Machine-learning estimates, not calculations

compound; functional; remark; work of separation [J/m²]
BaAg5(11-21) [P6/mmm] on top of BiTaO4(010) [Pnna]; estimated r²SCAN+rVV10; this method failed a lab check: work of separation; 1.18
Im-3m Fe(100) on Fm-3m NaBr(100); estimated r²SCAN+rVV10; this method failed a lab check: work of separation; 0.41
CaS(100) [Fm-3m] on top of NaI(100) [Fm-3m]; estimated r²SCAN+rVV10; -; 0.25
Fd-3m ZrMo2(111) on I4/mmm TiAl3(101); estimated r²SCAN+rVV10; -; 4.35
AlSb(110) [F-43m] on top of SrTa2O6(001) [Pnma]; estimated r²SCAN+rVV10; -; 0.64
Pt(111) deposited on Ta-terminated Ta2N(0001); estimated r²SCAN+rVV10; this method has passed no lab check, and failed one on pairs that react; 6.47
P-6m2 WN(10-10) on Pm-3m TiIr3(100); estimated r²SCAN+rVV10; -; 3.44
Rb2Te(110) [Fm-3m] on top of NaHoS2(10-14) [R-3m]; estimated r²SCAN+rVV10; -; 0.32
MnPt(110) [P4/mmm] on top of K3Sb(10-10) [P6_3/mmc]; estimated r²SCAN+rVV10; this method failed a lab check: work of separation; 1.06
P-6m2 MoP(0001) on R-3m B13C2(0001); estimated r²SCAN+rVV10; -; 5.18
Nb(110) deposited on Si-terminated Mo5Si3(110); estimated r²SCAN+rVV10; this method has passed no lab check, and failed one on pairs that react; 4.24
Fe(100) [Im-3m] on top of Bi2Se3(0001) [R-3m]; estimated r²SCAN+rVV10; this method failed a lab check: work of separation; 1.71
C2/c BiO2(111) on P41212 TeO2(110); estimated r²SCAN+rVV10; -; 1.06
AlSb(110) [F-43m] on top of LaAlO3(11-20) [R-3c]; estimated r²SCAN+rVV10; -; 1.28
P42/mnm TaO2(100) on Fm-3m VH2(111); estimated r²SCAN+rVV10; -; 1.77
P-421c Pd4S(001) on Pbcn BiVO4(010); estimated r²SCAN+rVV10; this method failed a lab check: work of separation; 1.27